Machine-learning estimates, not calculations

At the ML-estimated r2SCAN level, interstitial Ta atoms carrying total charge 0 in CdTe (F-43m) (zinc-blende) shows a hopping barrier for long-range diffusion of 1.03 eV.
At the ML-estimated HSE06 level, H interstitial, q = -1 in SiO2 (α-quartz) shows a migration energy of 0.73 eV.
According to ML-r2SCAN, Cr migration by the interstitial mechanism in Cu2O (Pn-3m) (cuprite, charge +2) has a long-range migration barrier of 0.7 eV.
At the estimated r2SCAN level, Al in interstitial configuration with charge +3 in SrTiO3 (tetragonal) shows an activation energy for migration of 0.82 eV.
According to estimated r2SCAN, interstitial Pd atoms carrying total charge +2 in In0.5Ga0.5As, with In and Ga in alternate (001) planes (the real alloy is mostly random) has a kinetic barrier to long-range diffusion of 0.58 eV.
At the estimated r2SCAN level, Si_P with a neighbouring V_P [0] in GaP (F-43m) (zinc-blende) shows a hopping barrier for long-range diffusion of 2.73 eV.
According to ML-predicted r2SCAN, Be_i in the +2 charge state in C (Fd-3m) (diamond-cubic) has a kinetic barrier to long-range diffusion of 1.12 eV.
According to surrogate r2SCAN, As_O bound to a nearest-neighbour O vacancy, q = +3 in polar orthorhombic HfO2 has a migration barrier of 1.95 eV.
According to ML-r2SCAN, the interstitial Sc atom in the +1 charge state in 3C-SiC has a kinetic barrier to long-range diffusion of 2.01 eV.
According to ML-r2SCAN, interstitial Bi diffusion in GaN (P63mc) (wurtzite, charge +5) has a migration barrier of 2.18 eV.
According to ML-estimated r2SCAN, Zr migration by the interstitial mechanism in CaF2 (Fm-3m) (fluorite-type, charge +4) has a long-range migration barrier of 2.91 eV.
At the estimated HSE06 level, Re_i in the +2 charge state in monoclinic ZrO2 shows a hopping barrier for long-range diffusion of 3.24 eV.
At the ML-predicted r2SCAN level, the Fe interstitial, q = +1 in InGaZnO4 (P2/m) (ordered crystalline) shows a migration barrier of 0.37 eV.
At the ML-predicted r2SCAN level, Hf atom at an interstitial site [0] in Si3N4 (P63/m) (β-phase) shows a migration barrier of 0.69 eV.
At the ML-estimated HSE06 level, Cr_int, q = +2 in LaAlO3 (rhombohedral) shows a diffusion barrier of 1.55 eV.
At the estimated r2SCAN level, Si on interstitial sites [+4] in SnO (tetragonal) shows a kinetic barrier to long-range diffusion of 1.28 eV.
According to estimated HSE06, diffusing Nb interstitials in the +2 charge state in zinc-blende InP has a migration barrier of 1.59 eV.
According to estimated HSE06, tin migration by the interstitial mechanism in Sc2O3 (Ia-3) (bixbyite, charge 0) has an activation energy for migration of 1.26 eV.
At the ML-r2SCAN level, Nb_Al–V_Al pair carrying total charge -1 in α-Al2O3 shows a migration enthalpy of 2.75 eV.
According to ML-HSE06, C interstitial, q = +2 in BeO (wurtzite) has an activation energy for migration of 1.78 eV.
At the estimated r2SCAN level, Pt migration by the interstitial mechanism in TiO2 (I41/amd) (anatase, charge 0) shows a migration energy of 1.26 eV.
According to ML-predicted r2SCAN, Hf migration by the interstitial mechanism in Y2O3 (Ia-3) (bixbyite, charge +2) has a migration barrier of 2.15 eV.
According to ML-estimated r2SCAN, P interstitial in charge state +3 in HfSiO4 (zircon-type) has a hopping barrier for long-range diffusion of 1.77 eV.
At the ML-estimated r2SCAN level, the 0 state of Pd_int in β-Ga2O3 shows a migration enthalpy of 0.31 eV.
According to ML-predicted r2SCAN, vacancy-mediated Br diffusion in GeO2 (P3121) (α-quartz, on O's site, paired with a vacancy of O, charge +1) has a kinetic barrier to long-range diffusion of 3.38 eV.
At the ML-estimated HSE06 level, Mn(B) diffusing via V(B) in charge state -1 in BAs (zinc-blende) shows a rate-limiting migration barrier of 3.74 eV.
At the ML-predicted r2SCAN level, Sb in interstitial configuration in charge state +3 in LiTaO3 (R3c) (rhombohedral) shows a migration enthalpy of 2.01 eV.
According to ML-r2SCAN, Co_int [+2] in cubic BN has a diffusion barrier of 1.92 eV.
According to ML-r2SCAN, the 0 state of W_Y bound to a nearest-neighbour Y vacancy in rhombohedral YOF has a migration barrier of 3.53 eV.
At the surrogate r2SCAN level, phosphorus migration by the vacancy mechanism in TaC (Fm-3m) (rock-salt, on C's site, paired with a vacancy of C) shows a rate-limiting migration barrier of 3.77 eV.
At the ML-estimated r2SCAN level, Sb migration by the interstitial mechanism in ZnTe (F-43m) (zinc-blende, charge -1) shows an activation energy for migration of 0.71 eV.
According to ML-r2SCAN, diffusing Ni interstitials with charge +2 in WSe2 (bulk 2H) has a migration barrier of 1.14 eV.